LiPt2Y (Fm-3m)
functional: ML-r2SCAN
shear modulus μ: 24.4 GPa

Cu1 Li2 Mg1 O13 Si5 (P1̄)
functional: ML-r2SCAN
shear modulus μ: 44.4 GPa

Na2Mn2Se3 (C2/c)
functional: ML-r2SCAN
shear modulus μ: 15.1 GPa

Ba1 Ca1 Zn4 (P6/mmm)
functional: ML-r2SCAN
shear modulus μ: 16.2 GPa

iridium disulfide (Fd3̄m)
functional: ML-r2SCAN+rVV10
shear modulus μ: 36.0 GPa

C3 Sc4 (P6̄)
functional: ML-PBEsol
shear modulus μ: 67 GPa

Ba2 Ga1 O6 P1 (Fm3̄m)
functional: ML-r2SCAN+rVV10
shear modulus μ: 103 GPa

O5 Sn1 Ta1 Tl2 V1 (P4mm)
functional: ML-r2SCAN
shear modulus μ: 36.6 GPa

Ca1 In2 Mg1 (Pnma)
functional: ML-r2SCAN
shear modulus μ: 23.5 GPa

H2 O1 Sr1 (P2₁/m)
functional: ML-r2SCAN
shear modulus μ: 22.6 GPa

Cr3 Ga1 Mn2 Te8 (R3̄m)
functional: ML-r2SCAN+rVV10
shear modulus μ: 21.8 GPa

Co5 Fe2 Ni1 Sc4 Sr2 (C2/c)
functional: ML-r2SCAN
shear modulus μ: 31.6 GPa